To the reader: each result here is what a machine-learned model estimates the named functional would give, not a calculation or measurement. Some random noise has been added.

For a system consisting of the CoSi2/Ge(111) interface with interstitial chromium (remark: an idealized interface), the ML-estimated r²SCAN segregation energy (minimum dopant energy over interface sites minus its energy within the semiconductor) is about -3.7 eV.
ML-estimated r²SCAN | Pb(001) on Sn-ended Zr2SnC(0001) with 7.3 atoms of hydrogen per square nanometre between them (remark: not checked against measurements) | relaxed film-substrate work of separation | 0.42 J/m^2
[ML-estimated HSE] The neutral-interstitial binding energy for one sodium atom in an interstitial position added to a dopant-vacancy complex of composition Al3V in diamond-cubic Ge (Fd-3m) is about 1.3 eV.
The binding energy (positive if they attract) (between neutral defects) obtained with ML-estimated HSE for the S<sub>i</sub>–V<sub>O</sub> complex in rutile germanium(IV) oxide (P4<sub>2</sub>/mnm) is 6.0 eV.
[ML-estimated HSE] The binding energy of the complex (neutral defects, energy cost of separating the pair) for a defect pair of iron in an interstitial position and substitutional niobium on the gallium site in monoclinic InGaZnO$_4$ (P2/m, ordered alloy phase) is -0.68 eV.
Checked the ML-estimated HSE stepwise interstitial binding energy for the complex formed when a single platinum interstitial joins a vacancy with three B on neighbouring lattice sites in diamond cubic Si (Fd-3m) (remark: all defects neutral) and got 4.61 eV.
For an arsenic–hafnium defect pair (As_Ge–Hfᵢ) in zinc-blende Si₀.₅Ge₀.₅ (F-43m, ordered arrangement of the alloy atoms), we find the ML-estimated HSE pair binding energy for neutral pair from neutral constituents (positive means attraction) to be 0.6 eV.
Evaluating the E_bind (energy released on pairing) for neutral defects for Se on O's site next to Ta on Si's site in HfSiO4 (I41/amd) with ML-estimated HSE gives 0.3 eV.
Next is Ca on Si's site next to interstitial C in diamond cubic Si (Fd-3m), where ML-estimated HSE puts the binding energy (positive if they attract) (between neutral defects) at 2.8 eV.
If ML-estimated HSE is used for Se_{Ge}-Hf_{i} in α-Ge, the resulting association energy for neutral defects (positive = bound) is 1.83 eV.
Method: ML-estimated r²SCAN; property: dopant segregation energy (positive if the dopant prefers the semiconductor interior to every interface site); structure: copper at an interstitial site at the interface between Ti5Si3 and Ge(110) (remark: an idealized interface); value: -1.9 eV.
[ML-estimated r²SCAN] The relaxed film-substrate work of separation for a layer of Sb(0001) on a substrate of Pd2Si(11-21) with sulfur at a coverage of 1.71 ML sandwiched between them (remark: not checked against measurements) is about 0.13 J/m^2.
The association energy for neutral defects (positive if bound) obtained with ML-estimated HSE for a vanadium interstitial complexed with a lithium interstitial in zincblende zinc telluride is 0.7 eV.
Using ML-estimated HSE, we find that the binding energy of the complex for neutral pair from neutral constituents (isolated defects minus complex) for niobium at an interstitial site complexed with sulfur at an interstitial site in Ge is 1.22 eV.
Going by ML-estimated HSE, the E_bind for neutral pair from neutral constituents (positive = bound) for the Be–N complex (Be_Si–N_i) in diamond cubic Si (No. 227) should be about 2.4 eV.
